Surrogate-model predictions for known or invented materials (not simulated directly):

At the ML-r2SCAN meta-GGA level, Na3LuV2O8 (P-3m1) shows a m<sub>h</sub> (∥ ab) of 3.7 m_e.
At the ML-r2SCAN meta-GGA level, Mn<sub>2</sub>InCr<sub>3</sub>S<sub>8</sub> (R-3m) shows a m<sub>h</sub> (∥ ab) of 2.16 m_e.
At the ML-r2SCAN+rVV10 level, CaCsSeI (R-3m) shows a m<sub>h</sub> (∥ ab) of 1.83 m_e.
According to ML-r2SCAN meta-GGA, RbPbGaF<sub>6</sub> (P312) has a m<sub>h</sub> (∥ ab) of 8.0 m_e.
At the ML-r2SCAN+rVV10 level, Cs<sub>2</sub>MgCaAs<sub>2</sub> (P-4m2) shows a m<sub>h</sub> (∥ ab) of 1.29 m_e.
At the ML-r2SCAN+U level, SrCoTi(PO<sub>4</sub>)<sub>3</sub> (R3) shows a m<sub>h</sub> (∥ ab) of 7.1 m_e.
According to ML-r2SCAN meta-GGA, Ba<sub>3</sub>Mg<sub>3</sub>BAs<sub>3</sub>O<sub>3</sub> (P6<sub>3</sub>/mmc) has a m<sub>h</sub> (∥ ab) of 0.52 m_e.
At the ML-r2SCAN+rVV10 level, NaAg<sub>3</sub>Br<sub>4</sub> (I-42m) shows a m<sub>h</sub> (∥ ab) of 1.42 m_e.
At the ML-r2SCAN+rVV10 level, ordered BaSe<sub>0.5</sub>S<sub>0.5</sub> (P4/mmm) shows a m<sub>h</sub> (∥ ab) of 0.78 m_e.
At the ML-r2SCAN meta-GGA level, SrCa<sub>2</sub>P<sub>2</sub> (P-3m1) shows a m<sub>h</sub> (∥ ab) of 2.78 m_e.
According to ML-r2SCAN+rVV10, Ra<sub>2</sub>NF (P-3m1) has a m<sub>h</sub> (∥ ab) of 2.31 m_e.
At the ML-r2SCAN+U level, Ru2SiO6 (P42/mnm) shows a m<sub>h</sub> (∥ ab) of 2.11 m_e.
According to ML-r2SCAN meta-GGA, CsAg<sub>2</sub>CrF<sub>6</sub> (R-3) has a m<sub>h</sub> (∥ ab) of 12.7 m_e.
At the ML-r2SCAN+rVV10 level, rhombohedral SrPuI6 (R-3) shows a m<sub>h</sub> (∥ ab) of 3.07 m_e.
At the ML-r2SCAN+rVV10 level, CuIn5Se8 (P-42m) shows a m<sub>h</sub> (∥ ab) of 1.14 m_e.
At the ML-r2SCAN meta-GGA level, Rb<sub>2</sub>Cu<sub>3</sub>IrF<sub>12</sub> (R-3m) shows a m<sub>h</sub> (∥ ab) of 8.4 m_e.